ML estimates for possibly hypothetical materials (not simulated directly)

crystal	symmetry	system	functional	remark	ionization energy [eV]
tetragonal Ca2ZnMoO6(100)	I4/m	-	ML-r²SCAN+rVV10	-	6.24
anticotunnite Rb2S(011)	-	-	ML-DFT-r2SCAN	-	2.64
SmDyBe2O5	P21/c	(11-1) surface	ML-DFT-r2SCAN	4f levels left out	5.69
tetragonal Al3Zn3Sb3Te6S5(112)	I4/mcm	-	ML-r²SCAN+rVV10	-	5.39